ML-DFT (r2SCAN) gives CaAg3As2S3F9 in No. 11 a second-order elastic constant C11 of 46 GPa.
ML-r2SCAN+rVV10 predicts that GaTi2S4 in No. 12 has a lowest plasma frequency ω_p of 1.31 eV.
ML-DFT (r2SCAN) predicts that Ca11Zn9Ga3Sn4Ge in No. 79 has an interband contribution to ε_2 at 1.25 eV of 26.6.
ML-DFT (r2SCAN) predicts that ordered Sc2In0.5Ga0.5C in No. 187 has an interband contribution to ε_2 at 1.25 eV of 18.8.
ML-r2SCAN+U predicts that PbLiCr(AgO4)F in No. 62 has a net magnetization of 0.000 μ_B/atom.
ML-DFT (r2SCAN) predicts that LaY5Ag2 in No. 71 has a second-order elastic constant C11 of 74 GPa.
ML-DFT (r2SCAN) predicts that Ba2GaO3F in No. 107 has an electron effective mass including polaronic renormalisation of 0.68 m_e.
ML-r2SCAN+U gives La2MnCdO6 in No. 14 (at 300 K) a median group velocity of heat-carrying phonons of 2.69 km/s.
ML-DFT (r2SCAN) gives In6B in P-3m1 (remark: probably metallic, and in good metals electrons carry most of the heat) a κ_L,min of 0.377 W/(m K).
ML-r2SCAN+rVV10 predicts that Sn4SiTe3 in No. 221 has a total DOS at the Fermi energy of 0.196 per eV per atom.
ML-DFT (r2SCAN) gives SrAu2AlSn in I-4m2 a reflectivity for light of wavelength 633 nm of 66.1 %.
ML-r2SCAN+rVV10 shifted to the HSE06 gap predicts that BaCaMgSbAs in No. 36 has a photon energy hν at the 10 per micron onset of direct absorption of 2.40 eV.